Estimates for ideal, clean interfaces

When an orthorhombic PtO₂ (110)/tetragonal PbTiO₃ (100) stack is calculated with estimated r2SCAN+rVV10, the work of separation (WoS) is 1.78 J m⁻².
When P42/mnm GeO2(101) on Fm-3m ScN(100) is calculated with estimated r2SCAN+rVV10, the work of separation (WoS) is 1.25 J m⁻².